Q: What does ML-r2SCAN give for Ca3 Ge6 Mn3 Rh10 Y8 (P2$_{1}$/m)?
A: The estimated band gap is 0.00 eV.

Q: What does ML-r2SCAN give for W$_{22.9}$B$_{3.4}$O$_{73.7}$ glass (remark: a learned potential made the glass)?
A: The static dielectric constant ε$_{0}$ is 11.2.

Task: estimate the ML-r²SCAN+rVV10 result for Ge$_{29.77}$Si$_{3.01}$La$_{0.67}$O$_{66.56}$ glass (remark: a learned potential made the glass).
Answer: Young modulus 45.9 GPa

Task: estimate the ML-r2SCAN result for the (010) surface of Ra2NaTeOsO8 (P21/c).
Answer: surface energy σ 0.74 J/m^2

Task: estimate the ML-r2SCAN result for the (010) surface of Pb3PoO4Br2 (Amm2).
Answer: ionisation energy 6.16 eV

Q: What does ML-r2SCAN give for La1 Pt2 (Fd$\bar{3}$m)?
A: The plasma frequency is 3.33 eV.

Task: estimate the ML-r2SCAN result for Si2 Yb1 Zn2 (P4/mmm).
Answer: room-temperature resistivity 15.7 μΩ·cm

Q: What does ML-r²SCAN+rVV10 with HSE06 band edges give for the BiOBr monolayer/Ti$_{2}$CCl$_{2}$ interface (remark: this method failed a lab check)?
A: The n-type SBH is -0.09 eV.

Task: estimate the ML-r²SCAN+rVV10 result for the GeS monolayer/HfTe$_{2}$ interface.
Answer: energy per unit area to separate the interface into unrelaxed slabs 0.27 J/m^2

Q: What does ML-r²SCAN+rVV10 give for MgZn3O4 (Pmn21)?
A: The estimated band gap is 1.97 eV.

Q: What does ML-DD-RSH-CAM give for V on Nb's site in Cu3NbS4 (P-43m) (remark: further charges may be stable)?
A: The acceptor ionization energy (0/-) is 2.08 eV.

Q: What does ML-r²SCAN+rVV10 with HSE06 band edges give for the Bi$_{2}$Se$_{3}$ monolayer/Al(100) interface (remark: this method failed a lab check)?
A: The n-type SBH is -0.80 eV.

Task: estimate the ML-r²SCAN+rVV10 result for Fm-3m SrO(100) on Fd-3m ZnGa2O4(110) (remark: this method failed a lab check).
Answer: interfacial work of separation 1.06 J/m^2

Q: What does ML-HSE06 give for Ba1 O5 Ru1 (P$\bar{1}$)?
A: The ε$_{∞}$ is 4.36.

Q: What does ML-r²SCAN+rVV10 give for amorphous Y88Al12 oxynitride with 7% N (remark: a learned potential made the glass)?
A: The ρ is 4.92 g/cm^3.

Q: What does ML-r²SCAN+rVV10 give for Ca2 Cd1 H6 (R$\bar{3}$)?
A: The shear modulus is 22.8 GPa.

Task: estimate the ML-r²SCAN+U result for Ba2 Cr1 O6 U1 (Fm$\bar{3}$m) (at 300 K).
Answer: isotopically pure lattice thermal conductivity 8.4 W m⁻¹ K⁻¹

Q: What does ML-r2SCAN give for Bi$_{24}$Al$_{16}$O$_{60}$ glass (remark: a learned potential made the glass)?
A: The static dielectric constant ε$_{0}$ is 18.6.

Task: estimate the ML-PBEsol result for B3 Ba12 In16 Si14 (I4/mmm).
Answer: shear modulus 28.2 GPa

Task: estimate the ML-r²SCAN+rVV10 with HSE06 band edges result for a missing Zn atom in La2 Se4 Zn1 (P2$_{1}$/m) (remark: further charges may be stable).
Answer: (+/0) thermodynamic transition level above the valence band edge 0.12 eV

Q: What does ML-r2SCAN give for As1 N1 Th1 Zn1 (P4/nmm)?
A: The incompressibility is 86 GPa.

Q: What does an ML model of a dielectric-dependent hybrid with spin–orbit coupling give for KTaO3/SrSnO3 on KNbO3(001) (remark: this method failed a lab check)?
A: The valence band offset E$_{v}$(first layer) − E$_{v}$(second layer) is 0.46 eV.

Q: What does ML-r2SCAN give for Rh3 Si1(111) (Pm$\bar{3}$n)?
A: The work function Φ is 4.75 eV.

Q: What does ML-r²SCAN, quasi-harmonic to first order give for Ba1 F6 Si1 (F$\bar{4}$3m)?
A: The average linear CTE at room temperature (r2SCAN) is 19.6 ×10⁻⁶ K⁻¹.